Surrogate-model predictions

Task: estimate the ML-predicted r2SCAN+rVV10 result for cubic LiGa(111) with a cubic RhSi(111) overlayer.
Answer: separation work 2.39 J m-2

Task: estimate the ML-predicted r2SCAN+rVV10 result for Ta-ended TaN(0001) (ε-TaN type) with an Al(001) overlayer (remark: this method has passed no lab check, and failed one on pairs that react).
Answer: ideal work of separation (W_sep) 4.39 J m-2